NaFe₀.₈₅Co₀.₁₅As — ML-estimated lattice thermal conductivity: 5.5 W/m·K
Cd2AgPb — ML-estimated lattice thermal conductivity: 0.9 W/m·K